largely disordered Hf₃Cr gate on a-ZrO₂, with 2 O/nm² at the interface by ML-r2SCAN (remark: a learned potential made the glass) => unrelaxed work of separation 4.5 J/m2
RhSbTe (P213) by ML-HSE06 => high-frequency dielectric constant 21
SnAs₂O₇(111) (Pa-3, No. 205) by ML-r2SCAN => valence band maximum below the vacuum level 7.9 eV
F-terminated diamond(110) contacted by SrGe by ML-r2SCAN => areal energy density of the interface -5.1 J/m2
K₂Tl₂TeO₅ (P4₂/mnm, No. 136) by ML-r2SCAN (remark: without LO-TO splitting) => ω_max(Γ) 691 cm-1
Rh₅NaP₃ (Cmcm, No. 63) by ML-r2SCAN => Drude plasma frequency 2.4 eV
amorphous germanium-silicon-selenium (27 at.% Ge, 10 at.% Si and 63 at.% Se) by ML-r²SCAN+D3 (remark: a learned potential made the glass) => estimated Eg excluding tail states 1.8 eV
Ge₆Cu₇(11-26) (R-3m, No. 166) by ML-r2SCAN => work function φ 4.6 eV
LaScO₃(100) (orthorhombic perovskite structure)–Sc(0001) interface by ML-r²SCAN+rVV10 with HSE06 band edges => n-type barrier height 1.1 eV
LaSbTe₃ (P2/m, No. 10), tellurium vacancy migration, ion charge: -2, path: the easiest by ML-HSE06 on a learned potential's paths => diffusion barrier 1.0 eV
bilayer of Bi₂Te₃ by ML-r²SCAN+rVV10 (remark: this method failed a lab check) => interlayer separation energy 0.30 J/m2
IrBiOSe (P4/nmm, No. 129), V(Bi)× center, in the bismuth-rich limit by ML-r2SCAN => E_f 1.0 eV